| Compound | Functional | Remark | Predicted Eg including tail states [eV] |
|---|---|---|---|
| glassy SrO-SiO₂-La₂O₃ (44 mol% SiO₂ and 9.9 mol% La₂O₃, balance SrO) | ML-r2SCAN | a learned potential made the glass | 4.22 |